Approximate values: calculated results with some random noise added.

Modelling the fluorine–aluminum complex (F_{O}–Al_{Zr}) in monoclinic ZrO₂ (P2₁/c) with approximate HSE06 hybrid DFT, one finds that the binding energy E_b for neutral defects (positive if bound) is about 4.56 eV.
Entry for the largely disordered AlCd/a-ZrO₂ interface, with 7 interfacial O atoms per nm² (remark: a learned potential made the glass): approximate r2SCAN meta-GGA work of separation W_sep without relaxation = about 3.92 J m⁻².
Result for V_{Ga}-mediated Zr_{Ga} diffusion in monoclinic Ga₂O₃ (C2/m, β-phase, 2- charge state) (remark: r2SCAN's barrier changed by -0.36 eV from the smaller supercell to the larger, so it may not be converged in the cell's size), approximate r2SCAN meta-GGA level, upper bound to the energy barrier for migration in three dimensions: about 3.11 eV.
If you need the binding energy E_b for (Au_{Si}–Feᵢ)⁺ formed from Au_{Si}⁰ + Feᵢ⁺ (positive if bound) for the iron–gold complex (Feᵢ–Au_{Si}) in diamond cubic Si (Fd-3m), approximate HSE06 hybrid DFT gives about 0.98 eV.
According to approximate HSE06 hybrid DFT, the E_seg (relative to bulk InP) for C substituting for As or P at the In₀.₅Al₀.₅As/InP(001) interface (1.43×10¹⁴ per cm²) equals about -0.3 eV.
When MoTe₂(001) (P2₁/m) on BaSnF₆(11-20) (R-3) (remark: this method failed a lab check: a barrier's change between two metals on one substrate) is treated with approximate r²SCAN+rVV10 with HSE06 band edges, the n-type barrier height is 1.3 eV.
We report the approximate r²SCAN+rVV10 work of separation (WoS) for a film of Nb(110) on N-terminated Ta₂N(0001) as 5.6 J m⁻².
The value we adopt for the approximate HSE06 hybrid DFT (+/0) charge transition level below the CBM of the vacancy–calcium complex (V_{N}–Ca_{Ga}) in wurtzite GaN (P6₃mc) is about 2.06 eV.
The approximate r2SCAN meta-GGA data give the ΔE vs. main interface site (As site, 3rd atomic layer of GaAs) for S substituting for As or P at the In₀.₅Ga₀.₅P/GaAs(001) interface (1.56×10¹⁴ per cm²) as 0.24 eV.
In this work, the relative energy for As-site substitution in the fourth GaAs atomic layer (main interface site = 0) for Al₀.₂₅Ga₀.₇₅As on (001) GaAs with Se substitution for As at the interface (1.56×10¹⁴ per cm²) at the approximate r2SCAN meta-GGA level is about 0.03 eV.
According to approximate HSE06 hybrid DFT, the energy at the Ga site in the second atomic layer of GaAs relative to the main interface site for Si substituting for Al or Ga at the Al₀.₅Ga₀.₅As/GaAs(001) interface (1.56×10¹⁴ per cm²) equals about 0.0 eV.
Question: For the hydrogen–vacancy complex (Hᵢ–V_{O}) in monoclinic ordered Hf₀.₅Zr₀.₅O₂ (Pc, an ordered alloy) (remark: the atom fills the vacancy), what is the (3+/+) charge transition level above the VBM in approximate PBE0? Answer: about 2.75 eV.
